Surrogate-model predictions

zinc-blende AlAs, complex formed by F substituting for As and Si substituting for As (FAs–SiAs) | ML-estimated hybrid DFT (HSE06) | pairing energy for neutral defects (isolated defects minus complex): 1.53 eV
hexagonal GeO2, complex formed by C substituting for O and Se substituting for O (CO–SeO) | surrogate hybrid DFT (HSE06) | pairing energy for C_O (q = +2) + Se_O (q = +2) -> (C_O–Se_O) (q = +4) (isolated defects minus complex): 0.19 eV
monoclinic ZrO2 in P21/c, Hf on Zr's site next to interstitial Ni | surrogate hybrid DFT (HSE06) | pairing energy for Hf_Zr (q = 0) + Ni_i (q = 0) -> (Hf_Zr–Ni_i) (q = 0) (isolated defects minus complex): 0.06 eV
anatase TiO2 in I41/amd, Ca on Ti's site next to Nb on Ti's site | ML-hybrid DFT (HSE06) | pairing energy for neutral defects (isolated defects minus complex): 2.41 eV